| Formula | Symmetry | System | Functional | Remark | Result |
|---|---|---|---|---|---|
| Y2TeSe2 | R-3m | yttrium–tellurium anti-site defect pair, charge: 0 | ML-r²SCAN | - | close anti-site pair energy 7.78 eV |
| C32H28N2S4 | P-1 | - | ML-r²SCAN | without LO-TO splitting | highest-frequency Γ mode without LO–TO splitting 3092 cm⁻¹ |
| K2Ca2IrO6 (potassium calcium iridium oxide) | C2/m | substitutional nitrogen on the oxygen site | ML-HSE06 | further charges may be stable | ε(0/−) − Ev 1.87 eV |
| a-(ZnO)0.81(HfO2)0.19 | - | - | ML-r2SCAN+rVV10 | a learned potential made the glass | energy of formation -2.09 eV/atom |
| BeSiP2 | I-42d | (110) slab | ML-RPBE | - | H adsorption energy (RPBE) -0.22 eV |
| trigonal CaZn2P2(0001) with a rhombohedral ScBO3(10-11) overlayer | - | - | ML-r2SCAN+rVV10 | this method failed a lab check | work of separation W_sep 0.77 J/m2 |
| Mo-Pd-Fe-Ga compound MoPdFeGa | F-43m | - | ML-r²SCAN | - | plasma energy 3.40 eV |
| a-(BaO)0.51(GeO2)0.49 | - | - | ML-r2SCAN+rVV10 | a learned potential made the glass | energy of formation -2.48 eV/atom |